Machine-learning estimates, not calculations

With ML-r2SCAN, we obtain for migration of the Se<sub>C</sub>–V<sub>C</sub> pair in diamond-cubic carbon [Fd-3m, no. 227] (doubly negative) a migration barrier of 8.58 eV. With estimated HSE06, we obtain for Ti migration by the interstitial mechanism in ZnSe [F-43m] (zinc-blende, charge +4) a migration barrier of 1.81 eV. With ML-estimated r2SCAN, we obtain for Ag<sub>i</sub> diffusion in monoclinic zirconia [P2<sub>1</sub>/c, no. 14] (net charge 0) a migration barrier of 2.07 eV. With estimated HSE06, we obtain for the Li–O complex (Li<sub>i</sub>–O<sub>As</sub>) in zinc blende gallium arsenide a binding energy (positive if they attract) (O_As(-1) + Li_i(+1) → O_As–Li_i(0)) of 0.89 eV. Calculations on the Sn–Mn complex (SnHf–MnHf) in monoclinic hafnium oxide [P2<sub>1</sub>/c, no. 14] with ML-predicted HSE06 yield a binding energy (positive if they attract) (Mn_Hf(-2) + Sn_Hf(-2) → Mn_Hf–Sn_Hf(-4)) of -0.62 eV. With estimated HSE06, we obtain for the Zn–Zn complex (ZnC–ZnC) in 4H-silicon carbide (remark: shallow levels aren't counted) a transition level above valence band (0/-1) of 1.54 eV. With ML-HSE06, we obtain for Sn on Ga's site next to interstitial N in wurtzite GaN [P63mc] (remark: shallow levels aren't counted) a transition level above valence band (+2/+1) of 1.15 eV. With estimated HSE06, we obtain for the Sb–S complex (SbHf–SO) in hafnon (hafnium silicate) a binding energy (positive if they attract) (Fermi level at the conduction band's bottom) of 0.57 eV. Calculations on the Fe–Al complex (FeLa–AlLa) in A-type lanthanum oxide with ML-predicted HSE06 (remark: shallow levels aren't counted) yield a transition level below conduction band (0/-1) of 2.55 eV. Calculations on the W–Sb complex (WGa–SbGa) in monoclinic gallium oxide with ML-HSE06 yield a binding energy (positive if they attract) (Fermi level at the host's own trapped hole's level) of -1.96 eV. With ML-predicted HSE06, we obtain for the Ge–Cd complex (GeAl–CdAl) in wurtzite aluminum nitride [P6<sub>3</sub>mc, no. 186] (remark: shallow levels aren't counted) a transition level above valence band (0/-2) of 5.16 eV. Calculations on the H–Co complex (H<sub>i</sub>–Co<sub>i</sub>) in silicon-I with surrogate HSE06 yield a binding energy (positive if they attract) (between neutral defects) of 1.71 eV. Calculations on the Na–P complex (Na<sub>i</sub>–P<sub>O</sub>) in α-quartz silica with surrogate HSE06 yield a binding energy (positive if they attract) (P_O(+2) + Na_i(+1) → P_O–Na_i(+3)) of -0.99 eV. With estimated HSE06, we obtain for the S–Re complex (SO–ReZn) in IGZO [P2/m, no. 10] (an ordered alloy) a binding energy (positive if they attract) (Re_Zn(+3) + S_O(0) → Re_Zn–S_O(+3)) of -0.07 eV. Calculations on Cl on O's site next to Li on Al's site in alpha-Al2O3 [R-3c] with surrogate HSE06 yield a binding energy (positive if they attract) (Cl_O(+1) + Li_Al(-2) → Cl_O–Li_Al(-1)) of 1.76 eV. Calculations on the vacancy–S complex (VN–SN) in β-silicon nitride [P6<sub>3</sub>/m, no. 176] with ML-HSE06 yield a binding energy (positive if they attract) (S_N(-1) + v_N(-1) → S_N–v_N(-2)) of 1.87 eV. With ML-predicted HSE06, we obtain for the Li–Cl complex (Li<sub>i</sub>–Cl<sub>i</sub>) in 2H-tungsten diselenide a binding energy (positive if they attract) (Cl_i(0) + Li_i(+1) → Cl_i–Li_i(+1)) of 0.21 eV. With ML-HSE06, we obtain for the vacancy–K complex (VAs–KAl) in cubic aluminum arsenide a binding energy (positive if they attract) (K_Al(-2) + v_As(+1) → K_Al–v_As(-1)) of 2.49 eV. With ML-predicted HSE06, we obtain for As on Ge's site next to Te on Ge's site in diamond-cubic Ge [Fd-3m] a binding energy (positive if they attract) (Fermi level at the valence band's top) of -0.86 eV. With ML-predicted HSE06, we obtain for Sc on Hf's site next to Y on Hf's site in HfZrO4 [Pc] (an ordered alloy) a binding energy (positive if they attract) (Sc_Hf(-1) + Y_Hf(-1) → Sc_Hf–Y_Hf(-2)) of -0.15 eV. Calculations on F on O's site next to interstitial Na in cubic Y2O3 [Ia-3] with estimated HSE06 yield a binding energy (positive if they attract) (F_O(+1) + Na_i(+1) → F_O–Na_i(+2)) of -0.27 eV.